Surrogate-model predictions (not calculations):

At the ML-DD-r2SCANH with spin-orbit coupling level, Al2Se5 (C2/m, No. 12) shows a smallest vertical gap relative to the band gap E_g, both from DD-r2SCANH of 0.28 eV.